Every entry in this file is a machine-learned estimate of what the listed functional would return, not a calculated or measured result. Some random noise has been added.

The surrogate HSE06 functional places the binding energy (positive if they attract) (between neutral defects) for a defect pair of a Pt-for-Si substitution and a W-for-Ge substitution in zinc-blende SiGe (modeled as an ordered alloy) at 0.8 eV.
For Ge containing a single chlorine interstitial attached to a vacancy whose nearest neighbours include two Be, the interstitial detachment energy (cost of moving the added interstitial far from the cluster, all species neutral) at the surrogate HSE06 level of theory is about 4.32 eV.
We report the surrogate HSE06 binding energy (positive if they attract) (between neutral defects) for interstitial fluorine next to an iron substitutional on germanium in zinc-blende SiGe (ordered alloy) as 0.9 eV.
The surrogate HSE06 number for the pairing energy for neutral defects (energy cost of separating the pair) of the Ta<sub>Ge</sub>-Re<sub>Ge</sub> complex in Ge (germanium) is 1.9 eV.
The binding energy (positive if they attract) (between neutral defects) that surrogate HSE06 assigns to Al on Si's site next to Zr on Ge's site in zinc-blende SiGe (F-43m, an ordered alloy) is 0.55 eV.
The entry for a copper–tungsten defect pair (Cu(Si)–W(i)) in zinc-blende SiGe (ordered mixed crystal) records the surrogate HSE06 association energy for neutral pair from neutral constituents (energy cost of separating the pair) as about 1.81 eV.
In this work, the interstitial trapping energy for the defect in diamond-cubic germanium made by adding interstitial manganese to the vacancy-dopant cluster N2V (remark: all defects neutral) at the surrogate HSE06 level is 3.22 eV.
Note that the surrogate HSE06 trap binding energy (last interstitial only, all species neutral, positive if trapped) for the Ga3V complex in diamond-cubic Ge with an extra oxygen atom between lattice sites attached is 3.4 eV.
Checked the surrogate HSE06 association energy (neutral pair from neutral constituents, > 0 is attractive) for the S_Ge–Fe_Si pair in zincblende SiGe (modeled as an ordered alloy) and got 2.4 eV.
Using surrogate HSE06, we find that the total cluster binding energy for a single CIn3V defect in diamond cubic silicon (remark: all defects neutral) is 5.2 eV.
Using surrogate HSE06, we find that the association energy (neutral defects, > 0 is attractive) for the Al–W complex (Al$_{Si}$–W$_{i}$) in elemental silicon is 1.60 eV.
The surrogate HSE06 association energy (neutral pair from neutral constituents, > 0 is attractive) for the F_Si-N_i complex in zinc-blende GeSi (ordered mixed crystal) is 2.2 eV.
With exchange and correlation described by surrogate HSE06, the binding energy (positive if they attract) (between neutral defects) for the F_i-Re_Si complex in zincblende Si0.5Ge0.5 (atomically ordered alloy) is 1.25 eV.
Based on surrogate HSE06, the binding energy (positive if they attract) (between neutral defects) for Nb substituting for Si paired with Nb substituting for Ge in zinc-blende Si0.5Ge0.5 (F-43m, #216, chemically ordered alloy) is estimated at 1.27 eV.
[surrogate HSE06] The complex binding energy (isolated defects minus complex) for neutral defects for the platinum–copper complex (Pt_Si–Cu_i) in zinc-blende Si0.5Ge0.5 (No. 216, modeled as an ordered alloy) is 1.6 eV.
